# Estimates from a network trained on simulations for real and hypothetical materials (not simulated directly)

Calculations on ordered YTe₀.₂₅Se₀.₇₅ in Pm3̄m with ML-r2SCAN+rVV10 yield a bulk modulus B of 83 GPa.
With ML-r²SCAN, we obtain for La₃AlHf₅Se₃S₁₀ in P6₃/mmc a bulk modulus B of 73 GPa.
With ML-r²SCAN, we obtain for ruthenium rhodium gallium germanide (Ru₂Rh₄GaGe₃) in P4̄m2 a bulk modulus B of 221 GPa.
With ML-r²SCAN, we obtain for scandium copper nitride (Sc₃CuN₂) in P6₃/mmc a bulk modulus B of 137 GPa.